monoclinic NiO4Zn3 [#8] / ML-r2SCANh / optical permittivity ε_opt: 4.2
RbLa2NbTl2O7 [F-43m] / ML-DFT-HSE06 / optical permittivity ε_opt: 4.2
orthorhombic MoO5Zn2 [#33] / ML-DFT-r2SCAN / optical permittivity ε_opt: 4.1
tetragonal MgO4PtZn [#91] / ML-DFT-r2SCAN / high-frequency dielectric constant ε_∞ (r2SCAN): 4.9